YLuO3 (C2/c) / ML-hybrid DFT (HSE06) / reflectance below the gap 0.094
Mg₂Zr₃ (Pca2₁) / ML-DFT (r2SCAN) / sunlight absorbed by an opaque piece 37.0 %
Ta4Si5As3 (P4mm) / ML-DFT (r2SCAN) / volume 15.7 Å³/atom
Hf₈CuZn₂ (C2/m) / ML-DFT (r2SCAN) / sunlight absorbed by an opaque piece 40.7 %
Mg₂Tl₂Ge₃Te₂S₈ (P1) / ML-hybrid DFT (HSE06) / estimated least direct gap 2.22 eV
CoAu₂Sn₄ (C2/m) / ML-DFT (r2SCAN) / plasmonic quality −ε1/ε2 at 633 nm 0.20
Lu₃Sc₃TaNbS₁₄ (C222₁) / ML-DFT (r2SCAN) / size of hydrostatic d 0.25 pC/N
GaPSeS₃ (P1), 300 K / ML-r²SCAN+rVV10 / lattice thermal conductivity (c) 6.6 W/(m K)
Ir(001) on Nb2O5(111) (B-type pentoxide structure) / ML-r²SCAN+rVV10 / spacing 1.69 Å
AuNiPt₄ (Cmmm) / ML-DFT (r2SCAN) / Curie Weiss temperature 255 K
TaW₈ (Imma) / ML-DFT (r2SCAN) / resistivity times mean free path along worst axis 11.7 ×10⁻¹⁶ Ω m²
SrHfMoAu₉ (C2/c) / ML-DFT (r2SCAN) / hydrostatic bulk modulus 119 GPa